Learned estimates of DFT results for materials that may not exist (not first-principles results):

Task: estimate the ML-r2SCAN+rVV10 with HSE06 band edges result for a cubic CaS(100)/orthorhombic GeAsSe(001) junction.
Answer: valence band offset (CaS relative to GeAsSe) 0.6 eV

Q: What does ML-r2SCAN+rVV10 with HSE06 band edges give for Immm K2PtS2(011) on P-3m1 CaZn2As2(10-11)?
A: The valence band offset (K2PtS2 relative to CaZn2As2) is -1.4 eV.

Task: estimate the ML-r2SCAN+rVV10 with HSE06 band edges result for a hexagonal Sc2O2S(0001)/tetragonal Bi2OS2(001) junction.
Answer: valence band offset (Sc2O2S relative to Bi2OS2) -0.4 eV

Q: What does ML-r2SCAN+rVV10 with HSE06 band edges give for Pnma Ca2Ge(011) on P-4m2 Ga2AsP(112) [zincblende (110)]?
A: The valence band offset (Ca2Ge relative to Ga2AsP) is 0.7 eV.

Q: What does ML-r2SCAN+rVV10 with HSE06 band edges give for Pnma GeS(100) on Fm-3m PbS(100)?
A: The valence band offset (GeS relative to PbS) is -0.5 eV.

Q: What does ML-r2SCAN+rVV10 with HSE06 band edges give for I-42d CuInSe2(110) on R-3c AlF3(01-12)?
A: The valence band offset (CuInSe2 relative to AlF3) is 6.9 eV.

Task: estimate the ML-r2SCAN+rVV10 with HSE06 band edges result for a ReO3-type ScF3(100)/SiC(110) [F-43m] junction.
Answer: valence band offset (ScF3 relative to SiC) -5.3 eV

Task: estimate the ML-r2SCAN+rVV10 with HSE06 band edges result for P42/mnm MnO2(100) on Pnma GeSe(100).
Answer: valence band offset (MnO2 relative to GeSe) -1.4 eV

Task: estimate the ML-r2SCAN+rVV10 with HSE06 band edges result for a hexagonal AlN(10-10)/cubic Si(111) junction.
Answer: valence band offset (AlN relative to Si) -2.8 eV

Q: What does ML-r2SCAN+rVV10 with HSE06 band edges give for a cubic AlP(100)/cubic GeTe(100) junction?
A: The valence band offset (AlP relative to GeTe) is -1.6 eV.

Q: What does ML-r2SCAN+rVV10 with HSE06 band edges give for F-43m GaN(110) on Pm-3m TlBr(110), fit 2?
A: The valence band offset (GaN relative to TlBr) is -0.2 eV.

Q: What does ML-r2SCAN+rVV10 with HSE06 band edges give for an orthorhombic SrCaSn(100)/orthorhombic SrCO3(101) junction?
A: The valence band offset (SrCaSn relative to SrCO3) is 5.2 eV.